Estimates for ideal, clean interfaces

| Crystal | Method | Remark | Work of separation per unit area [J m-2] |
|---|---|---|---|
| SiC(110) [F-43m] grown on PdP2O6(010) [Pmna] | surrogate r²SCAN+rVV10 | - | 1.59 |
| P4/mmm FePd(101) on R-3m NaScO2(10-14) | surrogate r²SCAN+rVV10 | this method failed a lab check: work of separation | 0.79 |
| Zr3AlN(001) [Cmcm] grown on SrF2(110) [Fm-3m] | surrogate r²SCAN+rVV10 | this method failed a lab check: work of separation | 0.9 |
| La(0001) [P63/mmc] grown on TaS3(10-1) [P21/m] | surrogate r²SCAN+rVV10 | - | 2.58 |
| RuB2(100) [Pmmn] grown on Cr(100) [Im-3m] | surrogate r²SCAN+rVV10 | - | 4.31 |
| LuNiSb(110) [F-43m] grown on NaF(100) [Fm-3m] | surrogate r²SCAN+rVV10 | - | 0.66 |
| Pd(111) [Fm-3m] grown on InBi(102) [P4/nmm] | surrogate r²SCAN+rVV10 | - | 2.41 |
| SiO2(01-11) [P3221] grown on KAuO2(001) [Pmmm] | surrogate r²SCAN+rVV10 | - | 0.79 |